Task: estimate the ML-HSE06 hybrid DFT result for CaAgTi(PO4)3 [P1].
Answer: electronic permittivity 4.03

Task: estimate the ML-r2SCAN+rVV10 result for amorphous Zr78Si22 oxide (remark: a learned potential made the glass).
Answer: formation energy -3.50 eV/atom

Q: What does ML-r2SCAN+U give for Gd2Ni(SO4)2(TiO3)2 [P-1]?
A: The formation energy is -2.67 eV/atom.

Task: estimate the ML-r2SCAN meta-GGA result for Ba3CdZnSc2As2O5 [I-4m2].
Answer: shear modulus 46.1 GPa